ML-r2SCAN gives AlHfTa5O16 [P2] a predicted band gap of 3.81 eV. ML-HSE06 + spin-orbit coupling predicts that the interface of In$_{0.1875}$Al$_{0.6875}$Ga$_{0.125}$As with ZnSe, pseudomorphic on GaAs(110) (remark: this method failed a lab check) has an electron barrier from the first layer into the second of -0.20 eV. ML-r2SCAN+rVV10 predicts that CaMg$_2$Bi$_2$ (0001) covered by Tb (0001) (remark: this method failed a lab check) has a work of separation of 1.54 J/m². ML-r2SCAN+rVV10 gives a two-layer HfNI slab (remark: this method failed a lab check) a work of separation of 0.277 J/m².